ML-r2SCAN+rVV10 with HSE06 band edges predicts that WO3(010) covered by Re(0001) has a ΦBn of -0.02 eV.